Surrogate-model predictions

Within estimated HSE06, a complex of a single La atom replacing Ga and the Ni interstitial at nearest-neighbour separation in cubic GaAs is found to have a complex binding energy for total charge +1 of 0.18 eV.

Within ML-estimated HSE06, substitutional Nb on the Zn sublattice paired with a F atom at an interstitial site in wurtzite ZnO (P63mc) is found to have a binding energy for Nb_Zn(+2) + F_i(-1) → Nb_Zn–F_i(+1) of 1.26 eV.

Within surrogate HSE06, the V_Si defect as a nearest neighbour of one Al atom in place of a host Si atom in silicon is found to have a binding energy (attraction positive) for Al_Si(-1) + v_Si(0) → Al_Si–v_Si(-1) of 1.2 eV.

Within ML-predicted HSE06, the P_O-Te_O pair in polar orthorhombic HfO2 is found to have a binding energy of the complex formed via P_O(+1) + Te_O(0) → P_O–Te_O(+1) of 1.51 eV.

Within ML-predicted HSE06, Cd occupying one La site immediately neighbouring the N interstitial in A-La2O3 is found to have a binding energy (attraction positive) for Cd_La(-1) + N_i(-1) → Cd_La–N_i(-2) of 0.25 eV.

Within estimated HSE06, the Sr_Al-Y_Al pair in θ-Al2O3 is found to have an energy gain upon Sr_Al(-1) + Y_Al(0) → Sr_Al–Y_Al(-1) of 0.09 eV.

As substituting for O paired with Y on the Sn site in rutile SnO2 (P42/mnm) was studied in estimated HSE06, where its binding energy (positive if they attract) (As_O(+5) + Y_Sn(-1) → As_O–Y_Sn(+4)) equals 2.87 eV.

A complex of a Mo_Ga substitution and a P_Ga substitution in wurtzite GaN (P63mc) was studied in surrogate HSE06, where its charge-conserving binding energy for Mo_Ga(0) + P_Ga(0) → Mo_Ga–P_Ga(0) equals 0.71 eV.

Within ML-predicted HSE06, S on Ge's site next to interstitial N in diamond-cubic Ge is found to have a binding energy evaluated at the conduction band's bottom of 1.22 eV.

In on the Hf site next to substitutional Mg on the Zr sublattice in HfZrO4 (Pc) (an ordered alloy) was studied in surrogate HSE06, where its binding energy (positive if they attract) (In_Hf(-1) + Mg_Zr(-2) → In_Hf–Mg_Zr(-3)) equals -0.22 eV.

A nearest-neighbor pair of a Na interstitial and the O vacancy in α-quartz SiO2 was studied in ML-HSE06, where its neutral-state association energy equals 1.35 eV.

The Re_Sr-Zn_Sr pair in tetragonal SrTiO3 was studied in estimated HSE06, where its reaction energy gain for Re_Sr(+2) + Zn_Sr(0) → Re_Sr–Zn_Sr(+2) equals 0.25 eV.

Within surrogate HSE06, the Cu_Al-Mg_La complex in rhombohedral LaAlO3 is found to have a binding energy, neutral complex from neutral partners of 0.69 eV.

Within estimated HSE06, a nearest-neighbor pair of Sc replacing a Mg atom and S substituting for O in rock-salt MgO is found to have a binding energy (positive if they attract) (S_O(+2) + Sc_Mg(+1) → S_O–Sc_Mg(+3)) of -0.88 eV.

The I_C-P_Si pair in 3C-SiC was studied in ML-estimated HSE06, where its energy gain upon I_C(+1) + P_Si(+1) + e⁻ → I_C–P_Si(+1) equals 0.39 eV.

Si on the Al site paired with a Fe interstitial in zinc-blende AlAs (F-43m) was studied in surrogate HSE06, where its neutral complex dissociation energy equals 0.12 eV.